Estimated by a model fitted to DFT

Q: What does ML-estimated HSE06 give for a nearest-neighbor pair of an extra, interstitial lithium atom and a F_O substitution in monoclinic HfO2 (remark: shallow levels aren't counted)?
A: The E(0/-2) − E_VBM is 5.61 eV.

Q: What does ML-HSE06 give for P at a site normally held by Ga directly beside Ti on the Ga sublattice in hexagonal GaN?
A: The binding energy (positive if they attract) (P_Ga(+1) + Ti_Ga(0) → P_Ga–Ti_Ga(+1)) is 0.56 eV.

Q: What does ML-predicted HSE06 give for an empty O lattice site with a single Cu atom replacing Ge as its nearest neighbour in rutile GeO2?
A: The neutral complex dissociation energy is 5.64 eV.

Q: What does ML-estimated HSE06 give for the Cd_Zr-Ga_Zr pair in baddeleyite (ZrO2)?
A: The energy released by the reaction Cd_Zr(0) + Ga_Zr(0) → Cd_Zr–Ga_Zr(0) is 1.05 eV.